Surrogate-model predictions

ML-estimated r²SCAN+rVV10 gives Na3OCl (100) covered by cubic TaN (100) (remark: this method failed a lab check: work of separation) a work of separation of 2.06 J/m².
ML-estimated r²SCAN+rVV10 gives AlInN2 (010) [wurtzite (10-10)] covered by Ga (111) (remark: this method failed a lab check: work of separation) a work of separation of 2.12 J/m².
ML-estimated r²SCAN+rVV10 predicts that AlGaAs2 (112) [zincblende (110)] covered by Nb2Se (100) (remark: this method failed a lab check: work of separation) has a work of separation of 1.08 J/m².
ML-estimated r²SCAN+rVV10 predicts that Fd-3m YPt2(110) on P21/c LaTaO4(100) (remark: this method failed a lab check: work of separation) has a work of separation of 1.5 J/m².
ML-estimated r²SCAN+rVV10 predicts that TiSb2 (110) covered by Dy (10-11) has a work of separation of 2.52 J/m².
ML-estimated r²SCAN+rVV10 predicts that Fm-3m Li2S(111) on F-43m InP(111)A has a work of separation of 0.79 J/m².
ML-estimated r²SCAN+rVV10 predicts that Zn(0001) on BaO(001) (rock salt structure) (remark: this method failed a lab check: a work of adhesion's change between two substrates) has a work of separation of 0.82 J/m².
ML-estimated r²SCAN+rVV10 gives monoclinic BiVO4 (010) covered by Ir2Si (010) (remark: this method failed a lab check: work of separation) a work of separation of 1.21 J/m².
ML-estimated r²SCAN+rVV10 predicts that Pm-3m ScRh3(111) on P-3m1 ZrS2(0001) (remark: this method failed a lab check: work of separation) has a work of separation of 1.79 J/m².
ML-estimated r²SCAN+rVV10 predicts that P4/mmm FePt(100) on P-3m1 SrMg2As2(10-11) (remark: this method failed a lab check: work of separation) has a work of separation of 1.6 J/m².
ML-estimated r²SCAN+rVV10 gives fcc Co (111) covered by ZrMo2 (111) a work of separation of 4.71 J/m².
ML-estimated r²SCAN+rVV10 predicts that Fm-3m Co2MnGa(100) on P42/mnm MgF2(100) (remark: this method failed a lab check: work of separation) has a work of separation of 0.62 J/m².
ML-estimated r²SCAN+rVV10 gives cubic CuI (100) covered by ScAl3 (110) (remark: this method failed a lab check: work of separation) a work of separation of 1.22 J/m².
ML-estimated r²SCAN+rVV10 gives PdGe (111) covered by PdTe (10-11) a work of separation of 1.8 J/m².
ML-estimated r²SCAN+rVV10 gives Zn2SnO4 (010) [spinel (110)] covered by Ge2As2Te5 (0001) a work of separation of 0.51 J/m².
ML-estimated r²SCAN+rVV10 gives WB2 (0001) covered by MoB (001) a work of separation of 5.99 J/m².